Within ML-r²SCAN, La₂Pd₄Sb₃Sn (No. 115) is found to have a solar absorptivity of the opaque material of 45.2 %.
Within ML-r²SCAN+U shifted to the HSE06 gap, Li₃Ti₂V₃O₁₀ (No. 14) is found to have an estimated blueshift of the absorption onset from the bandgap of 0.100 eV.
Zr₂Ir₃Ba₉ (No. 63) was studied in ML-r²SCAN, where its largest principal value of ωp equals 1.76 eV.
V₅Si₆W₁₁O₄₈ (No. 1) was studied in ML-r²SCAN+U shifted to the HSE06 gap, where its birefringence (λ = 589 nm) equals 0.49.
Within ML-r²SCAN, Ba₃Gd₄O₉ (No. 155) is found to have an electron mass parallel to the c-axis of 0.60 mₑ.
Within ML-r²SCAN, Cu₅W₂P (No. 140) is found to have a DOS at EF with SOC of 0.373 per eV per atom.
ZnCdGe₂P₄ (No. 82) was studied in ML-r²SCAN, where its energy separation between the two highest valence bands equals 0.015 eV.
Cu(111) deposited on β-gallia-structured Ga₂O₃(100) was studied in ML-r²SCAN+rVV10 (remark: this method failed a lab check), where its Wad (capped at 2γ_metal) equals 0.80 J/m2.